Ge₀.₅₆₂₅Si₀.₄₃₇₅/Ge₀.₂₅Si₀.₇₅ heterojunction, pseudomorphic on GaAs(001); ML-HSE06 with spin–orbit coupling (remark: this method failed a lab check); electron barrier from the first layer into the second: -0.3 eV
CaO₆Sr₂Te (space group Fm3̄m, #225), calculated at 300 K; ML-DFT (r2SCAN); isotopically pure lattice thermal conductivity: 1.9 W/(m K)
zirconium niobium tungsten nitride (ZrNbWN₅) (space group P1̄, #2); ML-DFT (r2SCAN); formation energy: -1.0 eV per atom
NiSi₂(111)/monolayer MoTe₂ junction; ML-r²SCAN+rVV10 with HSE06 band edges (remark: this method failed a lab check); electron barrier: 0.6 eV